Estimated by a model fitted to DFT

{"formula": "P63/mmc Ru(10-10) on Pnma YCuS2(100)", "xc": "surrogate r2SCAN+rVV10", "remark": "this method failed a lab check: work of separation", "interface separation energy [J/m2]": 1.93}
{"formula": "trigonal BaZnO2(01-12)/PbFCl-type BaHCl(101) junction", "xc": "surrogate r2SCAN+rVV10", "interface separation energy [J/m2]": 0.86}
{"formula": "interface between Rh(001) and CdF2(111) (fluorite type)", "xc": "surrogate r2SCAN+rVV10", "remark": "this method failed a lab check: a work of adhesion's change between two substrates", "work of interfacial separation per unit area [J/m2]": 0.96}
{"formula": "Cmcm Hf3AlN(021) on P-3m1 AgScSe2(10-10)", "xc": "surrogate r2SCAN+rVV10", "remark": "this method failed a lab check: work of separation", "interface separation energy [J/m2]": 2.28}
{"formula": "I4/m Nb5Te4(110) on R-3m Bi4Se3(0001)", "xc": "surrogate r2SCAN+rVV10", "interface separation energy [J/m2]": 0.39}
{"formula": "trigonal Si3N4(10-10)/hexagonal CaP(10-10) junction", "xc": "surrogate r2SCAN+rVV10", "interface separation energy [J/m2]": 2.9}
{"formula": "hexagonal Co(0001)/orthorhombic TiGe2(111) junction", "xc": "surrogate r2SCAN+rVV10", "interface separation energy [J/m2]": 2.9}
{"formula": "Immm Li2PdO2(001) on P4/mmm K2PtCl4(201)", "xc": "surrogate r2SCAN+rVV10", "interface separation energy [J/m2]": 0.32}
{"formula": "tetragonal InGaAs2(001) [zincblende (100)]/cubic PtP2(100) junction", "xc": "surrogate r2SCAN+rVV10", "interface separation energy [J/m2]": 1.43}
{"formula": "Sb(0001) on WSi2(001) (molybdenum disilicide structure)", "xc": "surrogate r2SCAN+rVV10", "remark": "this method has passed no lab check, and failed one on pairs that react", "work of interfacial separation per unit area [J/m2]": 1.11}
{"formula": "C15 ScNi2(111)/orthorhombic PtGe2(110) junction", "xc": "surrogate r2SCAN+rVV10", "interface separation energy [J/m2]": 3.21}
{"formula": "P4/mmm NbIr(110) on F-43m ScNiSb(100)", "xc": "surrogate r2SCAN+rVV10", "remark": "this method failed a lab check: work of separation", "interface separation energy [J/m2]": 3.26}
{"formula": "Aem2 Ta3S2(010) on Pm-3m PaIr3(100)", "xc": "surrogate r2SCAN+rVV10", "interface separation energy [J/m2]": 1.67}
{"formula": "fcc Cu(110)/cubic Rb2PtCl6(110) junction", "xc": "surrogate r2SCAN+rVV10", "remark": "this method failed a lab check: work of separation", "interface separation energy [J/m2]": 0.66}
{"formula": "P63/mmc PtSn(10-10) on P63/mmc PdTe(10-11)", "xc": "surrogate r2SCAN+rVV10", "interface separation energy [J/m2]": 1.36}
{"formula": "vacancy-ordered double perovskite Cs2ZrCl6(100)/orthorhombic MgSiN2(010) junction", "xc": "surrogate r2SCAN+rVV10", "interface separation energy [J/m2]": 0.3}